Si–Mg–O–N glass (32 at.% Si, 6.1 at.% Mg, 45.1 at.% O and 16.7 at.% N) by an ML model of a learned potential => density ρ 2.6 g/cc
NiGe deposited on 4H-SiC(000$\bar{1}$) by ML-DFT (r2SCAN) => interfacial energy 1.7 J/m^2
La2InRhO6 [R-3], (2-1-13) surface by ML-DFT (r2SCAN) => γ$_{surf}$ 1.4 J/m^2
Si$_{17.7}$Zn$_{16.6}$W$_{3.4}$O$_{62.3}$ glass by ML-DFT (r2SCAN) (remark: a learned potential made the glass) => dielectric constant κ (static) 7.4
triclinic SrMoO$_6$Se [P$\bar{1}$], point defect Mn$_{\mathrm{Se}}$ by ML-r2SCAN with HSE06 band edges (remark: further charges may be stable) => acceptor ionization energy (−/0) 2.7 eV
Lu$_5$Si$_3$ deposited on O-terminated diamond(100) by ML-r2SCAN with HSE06 band edges (remark: this method failed a lab check) => electron barrier height 3.4 eV
Pd3B on AlN(10-10) by ML-DFT (r2SCAN) => interfacial energy 2.0 J/m^2
monoclinic LiK$_3$SiO$_4$ [P2$_1$/c] by ML-DFT (r2SCAN) => high-frequency dielectric constant 2.5
Sb electrode on a-ZrO$_2$, with 7 interfacial O atoms per nm² by ML-DFT (r2SCAN) (remark: a learned potential made the glass; this method failed a lab check) => effective work function of the metal on the dielectric 5.0 eV
orthorhombic TiO$_2$ [Pbcn], point defect Nb$_{\mathrm{Ti}}$ by ML-hybrid DFT (HSE06) (remark: further charges may be stable) => charge-state transition level (0/+) referenced to the VBM 3.7 eV
hexagonal TlPdHo [P$\bar{6}$2m] by ML-DFT (PBEsol) => bulk modulus K 99 GPa
LaBiGa [P21/c], (001) surface by ML-DFT (r2SCAN) => γ$_{surf}$ 0.7 J/m^2
orthorhombic InKLa$_2$S$_5$ [Cmc2$_1$], point defect Vac$_{\mathrm{S}}$ (q = 0), S-rich conditions by ML-r2SCAN+rVV10 => E$_f$ 2.5 eV
trigonal Pt$_3$PdSn$_4$Ni$_4$Zr$_4$ [P$\bar{3}$m1] by ML-r2SCAN, quasi-harmonic to first order => r2SCAN-calculated average linear thermal expansivity at room temperature 11 ×10⁻⁶ K⁻¹
orthorhombic Ir$_2$Ag$_2$Ni$_9$Ca$_4$ [Ima2] by ML-DFT (r2SCAN) => elastic shear modulus 48 GPa
orthorhombic Ru$_5$Si$_3$(010) deposited on trigonal Te(10$\bar{1}$0) by ML-r2SCAN+rVV10 with HSE06 band edges (remark: this method failed a lab check) => electron barrier height 0.3 eV